Approximate values from a learned model for known or invented materials (not calculations).

Calculations on CaLa2YRu2 in F-43m with ML-PBEsol + SOC yield a phonon-limited resistivity at 300 K of 66 μΩ cm.
With ML-r2SCAN meta-GGA, we obtain for Ta2V2Ag38Te4C in No. 174 a phonon-limited resistivity at 300 K of 39.0 μΩ cm.
Calculations on ScZn3 in Pm-3m with ML-PBEsol + SOC yield a phonon-limited resistivity at 300 K of 14.1 μΩ cm.
With ML-DFT (PBEsol), we obtain for Ta3Cu4Ag2W3O18 in Pm a phonon-limited resistivity at 300 K of 57 μΩ cm.
Calculations on Ru2BeGe in P-3 with ML-r2SCAN meta-GGA yield a phonon-limited resistivity at 300 K of 22.7 μΩ cm.
Calculations on SnCr2Te4 in No. 227 with ML-DFT (PBEsol) yield a phonon-limited resistivity at 300 K of 88 μΩ cm.
With ML-r2SCAN meta-GGA, we obtain for ZrNbSi2 in No. 26 a phonon-limited resistivity at 300 K of 31.2 μΩ cm.
Calculations on Ta16Fe9Pd2Pt8 in No. 83 with ML-r2SCAN meta-GGA yield a phonon-limited resistivity at 300 K of 67 μΩ cm.
Calculations on V2Au3Pt3 in No. 194 with ML-r2SCAN meta-GGA yield a phonon-limited resistivity at 300 K of 44.1 μΩ cm.
Calculations on ordered Hf0.25Zr0.25Ti0.5N in No. 129 with ML-r2SCAN meta-GGA yield a phonon-limited resistivity at 300 K of 23.7 μΩ cm.
With ML-r2SCAN meta-GGA, we obtain for La6Ni6P17 in No. 217 a phonon-limited resistivity at 300 K of 88 μΩ cm.
Calculations on Pb3W4O12 in No. 204 with ML-r2SCAN meta-GGA yield a phonon-limited resistivity at 300 K of 20.3 μΩ cm.
With ML-r2SCAN meta-GGA, we obtain for Ba3Ca4Si5Ag2Ir3 in No. 10 a phonon-limited resistivity at 300 K of 72 μΩ cm.
Calculations on YSc5Al3 in No. 193 with ML-DFT (PBEsol) yield a phonon-limited resistivity at 300 K of 92 μΩ cm.
Calculations on Pt3CTe in No. 14 with ML-r2SCAN meta-GGA yield a phonon-limited resistivity at 300 K of 35.2 μΩ cm.
Calculations on LuZnSc2 in No. 129 with ML-r2SCAN meta-GGA yield a phonon-limited resistivity at 300 K of 67 μΩ cm.